Surrogate-model predictions

At the ML-estimated HSE06 level, C migration by the interstitial mechanism in In2O3 in Ia-3 (bixbyite, charge +4) shows a migration barrier of 1.82 eV.